ML-r2SCAN gives amorphous Si36Al34B25Ti5 oxide (remark: a learned potential made the glass) a static relative permittivity of 5.2.
ML-r2SCAN predicts that glassy As0.32Sb0.14Se0.54 (remark: a learned potential made the glass) has a static relative permittivity of 16.
ML-r2SCAN gives glassy Bi0.65Te0.35O1.68 (remark: a learned potential made the glass) a static relative permittivity of 27.
ML-r2SCAN gives glassy Zr0.38Al0.28Ti0.21Hf0.13O1.86 (remark: a learned potential made the glass) a static relative permittivity of 19.
ML-r2SCAN gives glassy Si0.71Ca0.2Al0.09O1.75 (remark: a learned potential made the glass) a static relative permittivity of 5.9.
ML-r2SCAN predicts that glassy Ta0.7Sr0.3O2.05 (remark: a learned potential made the glass) has a static relative permittivity of 16.
ML-r2SCAN gives glassy Sn0.59Ta0.2Al0.21O1.99 (remark: a learned potential made the glass) a static relative permittivity of 14.
ML-r2SCAN predicts that amorphous Sn87Ga13 oxide (remark: a learned potential made the glass) has a static relative permittivity of 14.